{"formula": "MgWF₇", "sg": "P2₁/m", "xc": "ML-r²SCAN+U", "volume [Å³/atom]": 12.9}
{"formula": "GdMoO₄Br", "sg": "P1̄", "case": "antisite bromine on the oxygen sublattice", "xc": "ML-r²SCAN with HSE06 band edges", "remark": "further charges may be stable", "transition level below conduction band (+1/0) [eV]": 1.40}
{"formula": "SnSiMgS₃", "sg": "Cmcm", "xc": "ML-DFT (r2SCAN)", "states at the Fermi level [per eV per atom]": 0.0357}
{"formula": "YAuGa", "sg": "P6̄2m", "xc": "ML-DFT (r2SCAN)", "universal anisotropy index": 0.66}
{"formula": "Cd3FeCuSe5", "sg": "P-43m", "xc": "ML-r²SCANh", "volume [Å³/atom]": 25.9}
{"formula": "La4SnAsSe2", "sg": "P2/m", "xc": "ML-r²SCAN+rVV10", "interband ε2 (5 eV)": 7.62}
{"formula": "NiUF₆", "sg": "R3̄", "xc": "ML-r²SCAN+U shifted to the HSE06 gap", "onset of direct absorption at 10 per μm [eV]": 6.25}
{"formula": "Ta6IrZr", "sg": "P63/mcm", "xc": "ML-DFT (r2SCAN)", "transverse sound speed [km/s]": 2.32}
{"formula": "rock-salt MgO(100)/orthorhombic SrCaSn(101) interface, fit 3", "xc": "ML-r²SCAN+rVV10", "interface dipole [eV]": -0.96}
{"formula": "Ca₂LaZn₃B₆Pt₃", "sg": "Fmm2", "xc": "ML-DFT (r2SCAN)", "states at Fermi level [per eV per atom]": 0.304}
{"formula": "Ti₂Pt", "sg": "I4/mmm", "xc": "ML-DFT (r2SCAN)", "plasmonic quality −ε1/ε2 at 633 nm": 0.17}
{"formula": "Y2ZnIn2Te6S", "sg": "I-42m", "xc": "ML-r²SCAN + SOC", "conduction spin splitting coefficient α [eV Å]": 0.2537}
{"formula": "YNbGe", "sg": "I4₁md", "xc": "ML-DFT (r2SCAN)", "daylight through a 10 nm film [%]": 23.3}
{"formula": "Y₂MgRh₄Ge₃", "sg": "P4̄m2", "xc": "ML-DFT (r2SCAN)", "Poisson ratio": 0.393}
{"formula": "rock-salt LiF(100)/tetragonal AlInAs₂(001) [zincblende (100)]", "xc": "ML-r²SCAN+rVV10 with HSE06 band edges", "conduction offset (film less substrate) [eV]": 4.80}
{"formula": "C₁₀H₈F₃NbO", "sg": "P1̄", "xc": "ML-r²SCAN + SOC", "valence spin splitting [meV]": 0.00}
{"formula": "orthorhombic TiSi(001)/trigonal Co₂AlSi₂(0001) interface", "xc": "ML-r²SCAN+rVV10", "contact potential [eV]": -1.11}
{"formula": "YLaCo₂Ga", "sg": "Imm2", "xc": "ML-DFT (r2SCAN)", "hydrostatic bulk modulus [GPa]": 75}
{"formula": "ScMn6Sn6", "sg": "P6/mmm", "xc": "ML-DFT (r2SCAN)", "resistivity times mean free path [×10⁻¹⁶ Ω m²]": 19.8}
{"formula": "RbC₄O₃N₂H₄Br", "sg": "P2₁/c", "xc": "ML-r²SCAN shifted to the HSE06 gap", "birefringence at 589 nm": 0.26}
{"formula": "TlHgMoI₅Cl", "sg": "I4mm", "xc": "ML-r²SCAN+rVV10", "predicted band gap with spin-orbit coupling [eV]": 0.95}
{"formula": "Pb₂LaPaS₆", "sg": "R3", "xc": "ML-r²SCAN + SOC", "conduction spin splitting [meV]": 106.1}
{"formula": "Al₂MgTiO₆(010) surface", "sg": "P2₁/c", "xc": "ML-DFT (r2SCAN)", "filled surface states above valence top [eV]": 0.61}
{"formula": "LaBiO₃", "sg": "Cmcm", "xc": "ML-hybrid DFT (HSE06)", "birefringence": 0.101}